| formula | symmetry | theory | optical dielectric constant calculated with r2SCAN |
|---|---|---|---|
| Cs₂MgGeTe₄ | No. 70 | ML-r2SCAN | 4.88 |
| CdZn₄Be₃Se₈ | No. 2 | ML-r2SCAN | 6.11 |